# ML estimates for possibly hypothetical materials (not calculations)

At the ML-r²SCAN level, Gd2AsO5 (P-1) (at 300 K) shows a lattice thermal conductivity κ_l in the absence of isotopic disorder of 2.1 W/(m·K).

According to ML-HSE06+SOC, the AlxGa1−xSb (x = 0.1875)/In0.375Al0.625As0.5Sb0.5 interface on a (110) ZnTe substrate (remark: this method failed a lab check) has a barrier height for electrons going from Al0.1875Ga0.8125Sb to In0.375Al0.625As0.5Sb0.5 of -0.1 eV.

According to ML-r²SCAN, Gd2BeB2O7 (P-421m) has an electron band mass of 13 m_0.

At the ML-r2SCAN+rVV10 level, gallium germanium oxide glass (Ge/(Ga+Ge) = 0.41) (remark: a learned potential made the glass) shows an energy of formation from the elements of -1.9 eV/atom.